Approximate values from a learned model for known or invented materials

[ML-r2SCAN with HSE06 band edges] IrSbTe [P2₁3], I incorporated on the Te sublattice (remark: further charges may be stable): donor level (+1/0) above E_v = 1.24 eV
[ML-r2SCAN+rVV10 with HSE06 band edges] spinel-type magnesium aluminate (001)/platinum(111) interface: n-type SBH = 4.16 eV
[ML-r2SCAN+rVV10] lutetium magnesium copper arsenide (LuMgCuAs₂) [P3m1]: bulk modulus B = 83 GPa
[ML-r2SCAN] RuZn₃ on an InGaP₂(110) substrate: interface energy E_int = 0.81 J m-2
[ML-r2SCAN] Au in Ti at 400 K: intergranular segregation free energy = -0.36 eV
[ML-r2SCAN+U] Pb2MnO2Cl2 [I4/mmm]: hole eff. mass = 1.59 m0
[ML-HSE06] ZnNpO₂(SeO₃)₂ [C2/m]: estimated bandgap energy = 3.59 eV
[ML-r2SCAN] calcium yttrium manganese hydride (CaYMnH₆) [F4̄3m], (211) face: surface energy = 1.14 J m-2
[ML-r2SCAN+rVV10] HgCaTe2 [Pmn21], at 300 K: lattice thermal conductivity κ_pure of isotopically pure material = 0.53 W/(m·K)
[ML-r2SCAN] tin dioxide (SnO₂) [I4₁/amd], (100) face, from the bulk band edges: valence band maximum below the vacuum level = 8.16 eV
[ML-r2SCAN+rVV10] GaAl4Sb5 [P42nm]: effective mass of electrons = 0.259 m0
[ML-r2SCAN] amorphous Sb75Mg25 oxynitride with 23% N (remark: a learned potential made the glass): estimated band gap including tail states = 2.15 eV
[ML-r2SCAN] francium calcium aluminum fluoride (Fr₃Ca₅Al₃F₂₂) [Cm]: effective mass of electrons = 0.53 m0
[ML-r2SCAN+rVV10] cesium titanium nitride (CsTi₉N₁₂) [C2/m]: unscreened plasma frequency = 1.92 eV
[ML-r2SCAN+U, with HSE06's ε∞] calcium titanium cobalt oxide (Ca₆Ti₆Co₃O₂₃) [P2₁/c]: ε_s = 64.0
[ML-r2SCAN] YCdAu2 [Fm-3m]: ρ(300 K) = 19.0 μΩ·cm
[ML-r2SCAN] calcium titanium cobalt silicide (CaTiCoSi₂) [I4̄m2]: G = 66 GPa
[ML-r2SCAN+rVV10] potassium uranium zirconium sulfide (K₂UZr₂S₆) [C2/m]: unscreened plasma frequency = 1.54 eV
[ML-r2SCAN] lithium aluminum tin fluoride (LiAlSnF₆) [P312]: hole eff. mass = 1.42 m0
[ML-r2SCAN+U] Mn₅Be₄Al₃Br₁₅Cl₁₂ [P1]: hole eff. mass = 14.1 m0
[ML-r2SCAN] Cs₃Ba₉Ti₂Sb₃O₂₂ [P2₁2₁2₁]: hole eff. mass = 11.2 m0
[ML-r2SCAN+rVV10 with HSE06 band edges] monolayer α-In2Se3 (octahedral In down) on Pb(111) (remark: this method failed a lab check): n-type SBH = -0.53 eV
[ML-r2SCAN+rVV10 with HSE06 band edges] Fm3̄m titanium nitride (100) deposited on F4̄3m gallium arsenide (110) (remark: this method failed a lab check): n-type SBH = 0.79 eV
[ML-r2SCAN+rVV10] Ba₂Ca₂Sb₂O [I4/mmm]: effective mass of electrons = 0.218 m0